Surrogate-model predictions

ML-estimated r2SCAN+rVV10 run on P6_3/mmc Zn(0001)/Fm-3m Rh(111) finished: ideal work of separation = 4.13 J m⁻²
ML-estimated r2SCAN+rVV10 run on Ti(0001)/NbSi2(0001) (C40 structure) interface (remark: this method has passed no lab check, and failed one on pairs that react) finished: ideal work of separation = 4.58 J m⁻²
ML-estimated r2SCAN+rVV10 run on P4_2/mnm MnO2(100)/Pnma SrCaSi(100) finished: ideal work of separation = 2.15 J m⁻²
ML-estimated r2SCAN+rVV10 run on P-3m1 TiTe2(0001)/P4/nmm SrTiN2(001) (remark: this method failed a lab check: work of separation) finished: ideal work of separation = 0.65 J m⁻²
ML-estimated r2SCAN+rVV10 run on Imma BaAg2(011) on Pnma SnS(100) (remark: this method failed a lab check: work of separation) finished: ideal work of separation = 0.75 J m⁻²
ML-estimated r2SCAN+rVV10 run on P4_132 Ta3Al2C(100)/Fd-3m LaNi2(100) finished: ideal work of separation = 3.85 J m⁻²
ML-estimated r2SCAN+rVV10 run on Fm-3m ThP(100) on Fd-3m C(100) (remark: this method failed a lab check: work of separation) finished: ideal work of separation = 3.12 J m⁻²
ML-estimated r2SCAN+rVV10 run on I4/mcm Co2B(211)/Fd-3m ZnAl2S4(100) (remark: this method failed a lab check: work of separation) finished: ideal work of separation = 1.66 J m⁻²